a-SiLaON (26 at.% Si, 12.8 at.% La, 41 at.% O and 20.2 at.% N)
functional: ML-r2SCAN+rVV10
remark: a learned potential made the glass
mass density (ρ): 4.19 g cm⁻³

amorphous Zn71Se23Hf6 oxide
functional: ML-r2SCAN+rVV10
remark: a learned potential made the glass
mass density (ρ): 5.60 g cm⁻³